Approximate values from a learned model for known or invented materials:

At the ML-HSE06 level, orthorhombic MgTa2O6 [Pbam, orthorhombic] shows a high-frequency relative permittivity of 4.25.
According to ML-HSEsol, tetragonal Si14SnGe3 [I41/a, tetragonal] has a high-frequency relative permittivity of 12.8.
At the ML-r2SCAN and HSE06 level, orthorhombic CuAl2Pt2O7F2 [Pnma, orthorhombic] shows a high-frequency relative permittivity of 4.27.
At the ML-HSE06, on the structure from r2SCAN+U level, orthorhombic LiCoAsO4 [C2221, orthorhombic] shows a high-frequency relative permittivity of 2.94.
At the ML-HSE06, on the structure from r2SCANh level, orthorhombic Ca3Ce2Hf5Mg2O19 [Cmc21, orthorhombic] shows a high-frequency dielectric constant (HSE06) of 3.87.
At the ML-r2SCAN+U and HSE06 level, orthorhombic BiWO4 [Pnc2, orthorhombic] shows a high-frequency relative permittivity of 6.72.
At the ML-HSE06 level, rhombohedral HgIn2S4 [R-3m, rhombohedral] shows a high-frequency relative permittivity of 6.23.
At the ML-r2SCAN level, tetragonal SrNi2N2 [I41/amd, tetragonal] shows an electronic dielectric permittivity εel (r2SCAN meta-GGA) of 8.9.
At the ML-HSE06 level, MnBO3 [C2/c] shows a high-frequency relative permittivity of 4.48.
According to ML-r2SCAN, Al2SiO5 [Imm2] has an electronic dielectric permittivity εel (r2SCAN meta-GGA) of 2.65.
According to ML-HSE06, Ba2Sr5B4S13 [C2/c] has a high-frequency relative permittivity of 4.36.
At the ML-r2SCAN+U and HSE06 level, trigonal Zn3Fe2NiF12 [P-3m1, trigonal] shows a high-frequency relative permittivity of 2.32.
According to ML-r2SCAN, monoclinic Mg4Al2Te7 [C2, monoclinic] has a high-frequency relative permittivity of 5.59.
At the ML-r2SCAN and r2SCAN+rVV10 level, orthorhombic AgMg2InSe4 [Pmn21, orthorhombic] shows a high-frequency relative permittivity of 5.46.
At the ML-HSE06 level, rhombohedral Sr6BiAl(BO3)6 [R-3, rhombohedral] shows a high-frequency relative permittivity of 3.11.
At the ML-r2SCAN level, RbGaTe2 [I4/mcm] shows a high-frequency relative permittivity of 6.33.